Approximate values: calculated results with some random noise added.

In the approximate HSE06 description of Na_i at the Si0.75Ge0.25/Si(001) heterointerface (at a coverage of 1.69 × 10¹⁴ atoms cm⁻²) (remark: the alloy is an ordered stand-in), the partitioning energy (bulk Si0.75Ge0.25 minus bulk Si) is -0.2 eV.
The approximate r2SCAN functional places the E(dopant in Al0.25Ga0.75As) − E(dopant in GaAs) for substitutional Mg on the Al or Ga site at the Al0.25Ga0.75As/GaAs(001) heterointerface (at a coverage of 1.56 × 10¹⁴ atoms cm⁻²) at -0.06 eV.
This section concerns P substituting for Ge or Si at the interface of Ge grown on Si0.25Ge0.75(001) (at a coverage of 1.59 × 10¹⁴ atoms cm⁻²) (remark: the alloy is an ordered stand-in), whose partition energy ΔE (in Ge − in Si0.25Ge0.75) in approximate HSE06 is 0.0 eV.
For reference, the approximate HSE06 E(dopant in In0.5Al0.5P) − E(dopant in In0.5Ga0.5P) for In0.5Al0.5P on In0.5Ga0.5P(001) with Cu incorporated interstitially at the interface (at a coverage of 1.55 × 10¹⁴ atoms cm⁻²) is -0.17 eV.
Q: What is the approximate r2SCAN E(dopant in In0.5Al0.5As) − E(dopant in InP) for In0.5Al0.5As on InP(001) with F incorporated interstitially at the interface (at a coverage of 1.43 × 10¹⁴ atoms cm⁻²)? A: -0.59 eV.
Approximate HSE06 predicts the E(dopant in In0.5Al0.5As) − E(dopant in In0.5Ga0.5As) for In0.5Al0.5As on In0.5Ga0.5As(001) with F incorporated interstitially at the interface (at a coverage of 1.44 × 10¹⁴ atoms cm⁻²) to be -0.69 eV.
For Ga in place of Ge or Si at the interface of Si0.5Ge0.5 on Ge(001) (1.55×10¹⁴ per cm²) (remark: the alloy is an ordered stand-in), the partitioning energy (bulk Si0.5Ge0.5 minus bulk Ge) at the approximate HSE06 level of theory is 0.27 eV.
As for Se in place of As at the interface of In0.5Al0.5As on In0.5Ga0.5As(001) (1.44×10¹⁴ per cm²), the E(dopant in In0.5Al0.5As) − E(dopant in In0.5Ga0.5As) with approximate r2SCAN comes out at about 0.1 eV.
Based on approximate r2SCAN, the partitioning energy (bulk Si0.75Ge0.25 minus bulk Si) for Br as an interstitial at the interface of Si0.75Ge0.25 on Si(110) (1.19×10¹⁴ per cm²) (remark: another sort of site lies lower; the alloy is an ordered stand-in) is estimated at -0.07 eV.
The approximate r2SCAN data give the partitioning energy (bulk Si0.5Ge0.5 minus bulk Si) for H_i at the Si0.5Ge0.5/Si(001) heterointerface (at a coverage of 1.69 × 10¹⁴ atoms cm⁻²) (remark: the alloy is an ordered stand-in) as about 0.2 eV.
